| Compound | Space group | Functional | Estimated energy gap [eV] |
|---|---|---|---|
| WFe2P | I-42m | ML-DFT (r2SCAN) | 0.0 |
| Sr2MgSn6 | P-3m1 | ML-DFT (r2SCAN) | 0.0 |